compound & symmetry & theory & remark & result \\
\hline
CaMg8MnO10 & No. 85 & ML-r2SCAN+U & - & m_h 7.5 m₀ \\
ZnSe/Mg0.4375Zn0.5625Se on InP(001) & - & ML-HSE06+SOC & this method failed a lab check & CBO (Zn0.5625Mg0.4375Se − ZnSe) 0.21 eV \\
ZrIr2Zn & No. 225 & ML-r2SCAN & - & intrinsic resistivity at 300 K 9.9 μΩ cm \\
TiNb3Mn2Mo2 & No. 156 & ML-PBEsol & - & intrinsic resistivity at 300 K 40.2 μΩ cm \\
C10H11NO8Zn & P21 & ML-r2SCAN+rVV10 & - & m_e* 6.0 m₀ \\
C2/c Cu6Sn5(001) on top of Fm-3m Co2MnSn(111) & - & ML-r2SCAN+rVV10 & this method failed a lab check & work of separation per unit area 3.68 J m-2 \\
melt-quenched amorphous SiO2-Lu2O3-ZrO2 (molar ratio 55.5:15.6:28.9) & - & ML-r2SCAN & a learned potential made the glass & static dielectric constant 10.1 \\
Fm-3m TiN(100) on top of Pca2_1 HfO2(100) & - & ML-r2SCAN+rVV10 with HSE06 band edges & this method failed a lab check & Schottky barrier height for electrons 1.50 eV \\